| crystal | symmetry | case | functional | result |
|---|---|---|---|---|
| trigonal Au12Ti28Si2C21(0001) surface | P-3 | - | ML-RPBE | RPBE-calculated sulfur adsorption energy ΔE_S* -0.60 eV |
| tetragonal ordered Ga0.25In0.75As(102) surface | I-42m | - | ML-RPBE | RPBE-calculated hydrogen adsorption energy ΔE_H* 0.65 eV |
| La6P2N | P21/c | (100) surface | ML-RPBE | RPBE-calculated oxygen adsorption energy ΔE_O* -3.23 eV |
| orthorhombic PtMg2Li(010) surface | Cmcm | - | ML-RPBE | RPBE-calculated oxygen adsorption energy ΔE_O* -1.31 eV |
| CuPbRuO6 | Pna21 | (010) surface | ML-DFT (r2SCAN) | fluorine adsorption energy calculated with the r²SCAN functional 1.21 eV |
| orthorhombic In2AuPd2(010) surface | Cmc2_1 | - | ML-RPBE | RPBE-calculated chlorine adsorption energy ΔE_Cl* -0.55 eV |
| tetragonal BiSnNi5(112) surface | I4/mmm | - | ML-RPBE | RPBE-calculated hydrogen adsorption energy ΔE_H* -0.61 eV |
| monoclinic Au2Cu4Y3(001) surface | C2/m | - | ML-DFT (r2SCAN) | sulfur adsorption energy calculated with the r²SCAN functional -2.99 eV |
| orthorhombic Bi8Mn11(100) surface | Pnma | - | an ML model of the study of adsorption in HSE06+D4 (starting from r²SCAN+rVV10's structures) | ΔE_O* (HSE06+D4) -0.99 eV |
| Ba2Rh3Ga | R-3m | (0001) surface | ML-BEEF-vdW, on RPBE's structures | CO adsorption energy (BEEF-vdW) -2.75 eV |
| orthorhombic FeSi3(021) surface | Pmmm | - | an ML model of the study of adsorption in HSE06+D4 (starting from r²SCAN+rVV10's structures) | ΔE_S* (HSE06+D4) -1.27 eV |
| hexagonal Sn2Cu13Zn5Zr2(10-10) surface | P6_3/mmc | - | ML-DFT (r2SCAN) | energy of adsorption of CH3 (r²SCAN meta-GGA) 0.13 eV |
| tetragonal PdRh4Mg5(100) surface | P4/mmm | - | an ML model of the study of adsorption in HSE06 (starting from r²SCAN's structures) | HSE06 adsorption energy of H -0.92 eV |
| VAg4 | I4/m | (121) surface | ML-DFT (r2SCAN) | hydrogen adsorption energy calculated with the r²SCAN functional -0.17 eV |
| orthorhombic Ni2C(001) surface | Pnma | - | an ML model of the study of adsorption in HSE06+D4 (starting from r²SCAN's structures) | ΔE_H* (HSE06+D4) -0.73 eV |
| tetragonal AuSc(101) surface | P4/mmm | - | ML-BEEF-vdW, on RPBE's structures | HCOO adsorption energy (BEEF-vdW) -3.27 eV |
| orthorhombic FeTc2Ge3(001) surface | Cmmm | - | ML-RPBE | RPBE-calculated nitrogen adsorption energy ΔE_N* -0.51 eV |
| Ir3Co4Zn | R-3m | (11-20) surface | ML-RPBE | RPBE-calculated nitrogen adsorption energy ΔE_N* -0.43 eV |
| Ta2S5 | Cmcm | (023) surface | an ML model of the study of adsorption in HSE06 (starting from r²SCAN's structures) | HSE06 adsorption energy of CO -0.36 eV |
| tetragonal BeTaB(110) surface | I4_1md | - | ML-RPBE | RPBE-calculated oxygen adsorption energy ΔE_O* -2.02 eV |
| Sc5C2 | P63/mmc | (10-10) surface | ML-RPBE | RPBE-calculated sulfur adsorption energy ΔE_S* -3.71 eV |
| monoclinic NiHf2Ge2(201) surface | C2/m | - | ML-RPBE | ΔE_NH* (RPBE) -1.00 eV |
| rhombohedral H2Si4C4O(10-11) surface | R-3m | - | ML-RPBE | RPBE-calculated oxygen adsorption energy ΔE_O* 0.56 eV |
| monoclinic Pd3Rh4(001) surface | C2/m | - | an ML model of the study of adsorption in HSE06 (starting from r²SCAN's structures) | HSE06 adsorption energy of O 1.35 eV |